Surrogate-model predictions

Calculations on an In substitutional on C complexed with an O substitutional on C in 4H-silicon carbide with ML-estimated HSE yield a binding energy (energy released on pairing) for neutral defects of 2.25 eV.
Calculations on a H interstitial defect complexed with a H interstitial defect in gallium(III) arsenide with ML-HSE yield a binding energy (energy released on pairing) for neutral defects of 2.78 eV.
With ML-estimated HSE, we obtain for a Lu substitutional on Si complexed with a Zr substitutional on Si in beta-silicon nitride a binding energy (energy released on pairing) for (Lu_{Si}–Zr_{Si})^{0} formed from Lu_{Si}^{0} + Zr_{Si}^{0} of 0.21 eV.
Calculations on N migration by the interstitial mechanism in Al2O3 (space group R-3c) (corundum, charge -1) with estimated r²SCAN yield a migration barrier of 1.68 eV.
Calculations on an I substitutional on O complexed with a Zn substitutional on Si in α-quartz silicon dioxide with ML-predicted HSE yield a binding energy (energy released on pairing) for EF at midgap of 3.28 eV.
With estimated HSE, we obtain for a Sr substitutional on Ca complexed with a vanadium interstitial defect in cubic calcium fluoride a binding energy (energy released on pairing) for neutral defects of 0.25 eV.
With surrogate HSE, we obtain for a substitutional Pt impurity complexed with a N interstitial defect in silicon a binding energy (energy released on pairing) for (Pt_{Si}–N_{i})^{+1} formed from Pt_{Si}^{0} + N_{i}^{+1} of 1.31 eV.
Calculations on a Mg substitutional on Hf complexed with interstitial O in baddeleyite-type hafnia with ML-predicted HSE yield a binding energy (energy released on pairing) for neutral defects of 1.41 eV.
With ML-r²SCAN, we obtain for Co_{i} migration in hexagonal lanthana (charge state +3) a migration barrier of 1.44 eV.
With ML-estimated HSE, we obtain for a Be substitutional on Sc complexed with a vacancy on the Sc sublattice in cubic scandia (space group Ia-3) a binding energy (energy released on pairing) for EF at the CBM of -0.3 eV.
With ML-r²SCAN, we obtain for B_{i} migration in rutile germania (charge state +3) a migration barrier of 1.04 eV.
Calculations on Si migration by the vacancy mechanism in ZrO2 (space group P42/nmc) (tetragonal, on O's site, paired with a vacancy of O, charge -2) with ML-estimated r²SCAN yield a migration barrier of 3.19 eV.
Calculations on In migration by the interstitial mechanism in SnO2 (space group P42/mnm) (rutile, charge +1) with surrogate r²SCAN yield a migration barrier of 0.58 eV.
Calculations on Ge_{i} migration in garnet Y3Al5O12 (charge state -2) with ML-estimated HSE yield a migration barrier of 0.86 eV.
Calculations on an As substitutional on O complexed with a Mo substitutional on Y in cubic yttria with ML-HSE yield a binding energy (energy released on pairing) for (As_{O}–Mo_{Y})^{+5} formed from As_{O}^{+2} + Mo_{Y}^{+3} of -0.4 eV.
Calculations on a substitutional Mg impurity complexed with a substitutional Ti impurity in cubic carbon (space group Fd-3m) with ML-HSE yield a binding energy (energy released on pairing) for (Mg_{C}–Ti_{C})^{-1} formed from Mg_{C}^{-1} + Ti_{C}^{0} of 2.84 eV.